the Ga2O3(11−20) (corundum type)/Sn(100) interface was studied in ML-r2SCAN+rVV10 (remark: this method failed a lab check), where its work of interfacial separation per unit area equals 0.64 J m-2. Within ML-r²SCAN, zirconium copper silicide (ZrCu7Si5) in Imm2 is found to have a plasma energy ħω_p of 3.82 eV. Within ML-HSE06, Y2Mo3O12 in Pba2 is found to have an optical dielectric constant of 3.05. Within ML-r²SCAN, yttrium gallium nitride (Y4GaN3) in P63mc is found to have an electrical resistivity at 300 K of 39.1 μΩ-cm. AuAsS3 in P21/c was studied in ML-r2SCAN+rVV10, where its effective mass of holes equals 1.19 m0. the TiO2-ended cubic perovskite-structured BaTiO3(001)/RuAl(110) interface was studied in ML-r2SCAN+rVV10 with HSE06 band edges, where its electron Schottky barrier equals 0.11 eV. Within ML-r2SCAN+rVV10, indium tin selenide (In2SnSe5) in P1 is found to have a predicted band gap of 1.23 eV. melt-quenched amorphous In-Zn-Ga-O (cation ratio In:Zn:Ga = 67:18:15) was studied in ML-r2SCAN+rVV10 (remark: a learned potential made the glass), where its gravimetric density equals 6.49 g/cc. Within ML-HSE06 with spin-orbit coupling where it matters, averaged at 300 K, WTeSe in P3 is found to have an avg. m_h* at the HSE06 level of 0.92 m0. Cl incorporated on the O sublattice (ClO) in zinc gallate in Imma was studied in ML-HSE06 (remark: further charges may be stable), where its transition level ε(+/0) measured from the VBM equals 3.37 eV. KBaNb4WO9 in P4mm was studied in ML-r²SCAN, where its electrical resistivity at 300 K equals 24.4 μΩ-cm. iron cobalt aluminum phosphide (Fe4Co8Al3P) in Pm-3m was studied in ML-r²SCAN, where its electrical resistivity at 300 K equals 9.3 μΩ-cm. NaMg2Al3In2Te10 in Cmmm was studied in ML-r²SCAN, where its compression modulus equals 28.1 GPa. melt-quenched amorphous Ga–Si–Se (34 at.% Ga, 18 at.% Si and 48 at.% Se) was studied in ML-r2SCAN+D3 (remark: a learned potential made the glass), where its formation energy per atom equals -0.40 eV/atom. A (11-21) slab of tantalum diantimonide in P6222 was studied in an ML model of the study of adsorption in HSE06 (starting from r2SCAN's structures), where its hybrid-DFT (HSE06) adsorption energy for *S equals -1.65 eV. Within ML-r2SCAN+rVV10, amorphous Si73La20Al7 oxynitride with 36% N (remark: a learned potential made the glass) is found to have a formation energy per atom of -2.43 eV/atom.